film of rhombohedral PdCoO2(0001) on rhombohedral NaNO3(0001) by ML-r²SCAN+rVV10 with HSE06 band edges (remark: this method failed a lab check) → electron barrier 1.09 eV
film of fcc Al(111) on orthorhombic FeSe2(010), lattice match 3 by ML-r²SCAN+rVV10 with HSE06 band edges (remark: this method failed a lab check) → electron barrier 1.29 eV
film of GeC(10-10) (P-62m) on cubic LuNiSb(110) by ML-r²SCAN+rVV10 with HSE06 band edges (remark: this method failed a lab check) → electron barrier 0.25 eV
film of orthorhombic CaTi2O4(001) on monoclinic MgWO4(010) by ML-r²SCAN+rVV10 with HSE06 band edges (remark: this method failed a lab check) → electron barrier 0.32 eV
film of hexagonal Ti(10-10) on trigonal La2O2S(0001), lattice match 3 by ML-r²SCAN+rVV10 with HSE06 band edges (remark: this method failed a lab check) → electron barrier 0.67 eV
film of ZrSi2-type HfGe2(010) on trigonal SnSe2(0001) by ML-r²SCAN+rVV10 with HSE06 band edges (remark: this method failed a lab check) → electron barrier 0.15 eV
film of monoclinic Pd7Se2(001) on monoclinic BiVO4(010) by ML-r²SCAN+rVV10 with HSE06 band edges (remark: this method failed a lab check) → electron barrier 0.58 eV
film of monoclinic MoO2(10-1) on β-SiB3(110) by ML-r²SCAN+rVV10 with HSE06 band edges (remark: this method failed a lab check) → electron barrier 1.24 eV
film of fcc Pd(111) on rhombohedral RbSmS2(10-14) by ML-r²SCAN+rVV10 with HSE06 band edges (remark: this method failed a lab check; 4f levels left out) → electron barrier 1.11 eV
film of hexagonal Ho(10-10) on kesterite Cu2ZnSnS4(100) by ML-r²SCAN+rVV10 with HSE06 band edges (remark: this method failed a lab check; 4f levels left out) → electron barrier 0.21 eV
film of fcc Au(111) on monoclinic V2O5(001) by ML-r²SCAN+rVV10 with HSE06 band edges (remark: this method failed a lab check) → electron barrier 0.35 eV
film of cubic TaN(100) on cubic BaZrO3(100) by ML-r²SCAN+rVV10 with HSE06 band edges (remark: this method failed a lab check) → electron barrier 0.39 eV
film of cubic Ir(111) on trigonal SnSe2(0001) by ML-r²SCAN+rVV10 with HSE06 band edges (remark: this method failed a lab check) → electron barrier 0.20 eV
film of fcc Ag(111) on tetragonal PbClF(001) by ML-r²SCAN+rVV10 with HSE06 band edges (remark: this method failed a lab check) → electron barrier 0.51 eV
film of cubic Nb3Pt(110) on half-Heusler LiZnN(110) by ML-r²SCAN+rVV10 with HSE06 band edges (remark: this method failed a lab check) → electron barrier 0.23 eV
film of hexagonal Be(0001) on cubic ZnSe(110) by ML-r²SCAN+rVV10 with HSE06 band edges (remark: this method failed a lab check) → electron barrier 0.55 eV
P-3m1 PdTe2(0001) on I-42d CdSiAs2(110), fit 2 by ML-r²SCAN+rVV10 with HSE06 band edges (remark: this method failed a lab check) → electron barrier 0.83 eV
film of hexagonal Hf(0001) on tetragonal InGaAs2(100) [zincblende (110)] by ML-r²SCAN+rVV10 with HSE06 band edges (remark: this method failed a lab check) → electron barrier -0.12 eV
P4/mmm TaRu(110) on Pna21 BeSiN2(010) by ML-r²SCAN+rVV10 with HSE06 band edges (remark: this method failed a lab check) → electron barrier 3.28 eV
film of L12 NbIr3(110) on hexagonal MoTe2(0001) by ML-r²SCAN+rVV10 with HSE06 band edges (remark: this method failed a lab check) → electron barrier 0.41 eV
film of tetragonal TiAl(101) on tetragonal BaTiO3(100) by ML-r²SCAN+rVV10 with HSE06 band edges (remark: this method failed a lab check) → electron barrier 0.12 eV
film of β-Mo2N(001) on trigonal CaMg2As2(10-11) by ML-r²SCAN+rVV10 with HSE06 band edges (remark: this method failed a lab check) → electron barrier 0.52 eV
film of hexagonal V2AlC(0001) on cubic Ho2O3(100) by ML-r²SCAN+rVV10 with HSE06 band edges (remark: this method failed a lab check; 4f levels left out) → electron barrier 1.69 eV
Immm V3B4(001) on Fm-3m SrO(100) by ML-r²SCAN+rVV10 with HSE06 band edges (remark: this method failed a lab check) → electron barrier 0.40 eV